## monolayer PtSe2 on RuAl(110)
ML-r2SCAN+rVV10 with HSE06 band edges results
remark: this method failed a lab check
electron barrier height: 1.11 eV

## monoclinic Be2 O5 Te1 (space group C2/c, #15)
ML-DFT-r2SCAN results
E_form: -1.93 eV atom⁻¹

## amorphous SiBiOx (Si:Bi = 70:30)
an ML model of a learned potential results
mass density (ρ): 3.57 g/cm3

## Sb2SSe2 (space group R-3m)
ML-r2SCAN and r2SCAN+rVV10 results
static dielectric constant: 203

## cubic Ag1 Cu1 Dy1 In1 Zr1 (space group F-43m, #216)
ML-DFT-r2SCAN results
remark: 4f levels left out
estimated band gap: 0.00 eV

## P63/mmc Ti3Al(10-10) on Fm-3m Cs2GeF6(111)
ML-r2SCAN+rVV10 with HSE06 band edges results
remark: this method failed a lab check
electron barrier height: 0.85 eV

## tetragonal Li1 Sc1 Sn1 (space group P4/nmm, #129)
ML-DFT-r2SCAN results
estimated band gap: 0.00 eV

## tetragonal Al1 F1 N2 (space group P4/mmm, #123), V_N^{0}, N-rich
ML-DFT-r2SCAN results
energy of formation: 0.86 eV